Approximate values: calculated results with some random noise added.

Approximate HSE06 + spin-orbit coupling puts the electron barrier from the first layer into the second for the Si0.125Ge0.875–Al0.625Ga0.375As0.875P0.125 heterointerface on a (110) Ge substrate (remark: this method failed a lab check: barrier for electrons) at about 0.2 eV.
The entry for Li migration by the interstitial mechanism in YOF (R-3m, rhombohedral, charge +1) (remark: The lowest form's or the saddle's largest moves, in the smaller cell and then in HSE06, add up to over 0.8 Å, so HSE06's value is less sure) records the approximate HSE06 migration barrier (within the (0 0 1) plane) as 2.04 eV.
Approximate HSE06 metastable transition level below conduction band (-2/-3) for the (C_Al–Y_Al) defect complex in α-aluminum oxide (remark: C_Al–Y_Al(-3) can rearrange into a lower defect; C_Al–Y_Al(-3) is lower with its parts further apart; C_Al–Y_Al(-3) has rearranged away from the named sites): about 1.51 eV.
Result for Fm-3m CeO2(111) on F-43m BAs(111)B, approximate r²SCAN+rVV10 with HSE06 band edges level, conduction offset (film less substrate): about -1.28 eV.
The entry for Al on Si's site next to interstitial Cu in α-quartz SiO2 (P3221) records the approximate HSE06 transition level above valence band (+1/0) as about 2.46 eV.
Note on the (Y_Hf–V_O) defect complex in baddeleyite-type hafnia: lowest energy found relative to the nearest pair (charge +1, 4.77 Å apart) with approximate r²SCAN is about 0.1 eV.
In this work, the work of separation for the interface between Au (111) and Ta2Si (101) at the approximate r²SCAN+rVV10 level is 3.0 J/m².
What does approximate r²SCAN give for the migration barrier (within the (0 0 1) plane) of diffusion of interstitial Ta in hexagonal molybdenum disulphide (P63/mmc, bulk 2H, q = 0, unpaired electrons: 5) (remark: In r2SCAN a form with the displaced host atom further from the guest, or the host further rearranged, lies up to 0.6 eV below the lowest compact form; If the spin changes on the way, to 1 unpaired electrons, the barrier in r2SCAN could be as low as 1.76 eV; If the spin changes on the way, to 3 unpaired electrons, the barrier in r2SCAN could be as low as 1.78 eV)? about 2.49 eV.
With the approximate HSE06 functional, the metastable transition level above valence band (0/-1) for Ca on Al's site next to interstitial H in wurtzite AlN (P63mc) works out to 5.80 eV.
With exchange and correlation described by approximate r²SCAN, the partition energy (inside In0.25Ga0.75As less inside GaAs) for interstitial H at the In0.25Ga0.75As/GaAs(001) interface (1.56×10¹⁴ per cm²) is about -0.11 eV.
Approximate HSE06 + spin-orbit coupling puts the electron barrier from the first layer into the second for InAs/Al0.8125Ga0.1875As0.125Sb0.875 on InP0.6875Sb0.3125(001) at 1.41 eV.
With approximate r²SCAN, the free energy of segregation to grain boundaries for Al with Hf in solid solution (650 K) is -0.08 eV.
With the approximate r²SCAN functional, the upper bound on the migration barrier (in all three dimensions) for Ge migration by the interstitial mechanism in SnO (P4/nmm, tetragonal, charge 0) works out to 1.5 eV.
